barium in gold at 750 K / ML-r2SCAN / free energy of segregation to grain boundaries -1.60 eV
Sc4Se7 (scandium selenide) (space group Pbcm), (111) surface / ML-r²SCAN+rVV10 / surface energy 0.71 J/m²
(B,Ca)O_x-inserted amorphous SiO2/HfO2 (inserted cations: 50% B, 50% Ca) / ML-r2SCAN (remark: a learned potential made the glass; this method failed a lab check; the HfO2 is largely crystalline) / threshold shift -0.605 V
ScNiGa2/BeTe(001) Schottky contact / ML-r2SCAN / interface energy 0.40 J/m²